Estimates for ideal, clean interfaces

film of zinc oxide (11-20) on neodymium aluminate (11-20) by ML-estimated r²SCAN+rVV10 => W$_{sep}$ 1.41 J/m²
film of Ni$_{3}$Sn$_{4}$(20-1) on PtSb(10-11) by ML-estimated r²SCAN+rVV10 => W$_{sep}$ 2.35 J/m²
I4/mcm Ta2Ni(110) on I41md TaAs(001) by ML-estimated r²SCAN+rVV10 => W$_{sep}$ 5.24 J/m²
film of beryllium(0001) on Pt$_{2}$B(0001) by ML-estimated r²SCAN+rVV10 => W$_{sep}$ 4.03 J/m²
film of barium aluminate (10-10) on strontium metaantimonate (11-20) by ML-estimated r²SCAN+rVV10 => W$_{sep}$ 2.08 J/m²
film of tantalum arsenide (001) on potassium telluride (111) by ML-estimated r²SCAN+rVV10 (remark: this method failed a lab check: work of separation) => W$_{sep}$ 0.73 J/m²
film of PrHg(100) on zirconium diboride (0001) by ML-estimated r²SCAN+rVV10 => W$_{sep}$ 3.98 J/m²
P4/mmm NbIr(110) on Pbam Ru5Si3(110) by ML-estimated r²SCAN+rVV10 => W$_{sep}$ 5.63 J/m²
Ag(111) on Al2O3(11−20) (corundum structure) by ML-estimated r²SCAN+rVV10 (remark: this method failed a lab check: a work of adhesion's change between two substrates) => W$_{sep}$ 0.74 J/m²
Fm-3m Mg2Ge(111) on P-3m1 TiS2(0001) by ML-estimated r²SCAN+rVV10 => W$_{sep}$ 1.02 J/m²
film of gallium antimonide (100) on silver aluminum selenide (101) by ML-estimated r²SCAN+rVV10 => W$_{sep}$ 0.74 J/m²
film of zirconium nitride (100) on rhodium monotelluride (10-10) by ML-estimated r²SCAN+rVV10 => W$_{sep}$ 1.38 J/m²
P6422 TaSi2(10-10) on Cmcm YGe3(010) by ML-estimated r²SCAN+rVV10 => W$_{sep}$ 2.98 J/m²
film of Ti$_{5}$Al$_{2}$C$_{3}$(0001) on tantalum(111) by ML-estimated r²SCAN+rVV10 => W$_{sep}$ 3.92 J/m²
film of cobalt monogermanide (100) on potassium antimonide (10-11) by ML-estimated r²SCAN+rVV10 (remark: this method failed a lab check: work of separation) => W$_{sep}$ 0.93 J/m²
film of cadmium tin phosphide (110) on KTbS$_{2}$(0001) by ML-estimated r²SCAN+rVV10 => W$_{sep}$ 0.26 J/m²